Estimated by a model fitted to DFT

ML-r2SCAN+rVV10 run on Fm-3m CoSi2(111) on Fd-3m LiGa(111) finished: work of separation = 1.69 J/m²
ML-r2SCAN+rVV10 run on In (101) on a LiGaO2 (100) (β-NaFeO2 type) substrate (remark: this method failed a lab check: a work of adhesion's change between two substrates) finished: work of separation = 1.25 J/m²
ML-r2SCAN+rVV10 run on Mo2C (010) (Pbcn) on a Nb2GaC (0001) (P63/mmc) substrate finished: work of separation = 5.05 J/m²
ML-r2SCAN+rVV10 run on PtGe (001) (Pnma) on an AgAlTe2 (101) (I-42d) substrate (remark: this method failed a lab check: work of separation) finished: work of separation = 1.02 J/m²
ML-r2SCAN+rVV10 run on NdCd (100) (Pm-3m) on a Zr (10-10) (P63/mmc) substrate finished: work of separation = 2.52 J/m²
ML-r2SCAN+rVV10 run on F-43m AlSb(100) on I-42d AgGaSe2(101) finished: work of separation = 1.16 J/m²
ML-r2SCAN+rVV10 run on Hf3AlN (021) (Cmcm) on a NiGe (001) (Pnma) substrate finished: work of separation = 3.77 J/m²
ML-r2SCAN+rVV10 run on ScGe (111) (Cmcm) on an IrSi (011) (Pnma) substrate finished: work of separation = 2.47 J/m²
ML-r2SCAN+rVV10 run on SrMnO3 (100) (Pm-3m) on a WO3 (001) (P4/nmm) substrate finished: work of separation = 1 J/m²
ML-r2SCAN+rVV10 run on K (110) on a Nb2C (01−11) (anti-CdI2 type) substrate (remark: this method has passed no lab check, and failed one on pairs that react) finished: work of separation = 0.9 J/m²
ML-r2SCAN+rVV10 run on Nb3Te (110) (Pm-3n) on an YMg (110) (Pm-3m) substrate finished: work of separation = 2.95 J/m²
ML-r2SCAN+rVV10 run on CuAu (101) on a B-ended VB2 (0001) (aluminium diboride type) substrate (remark: this method has passed no lab check, and failed one on pairs that react) finished: work of separation = 2.85 J/m²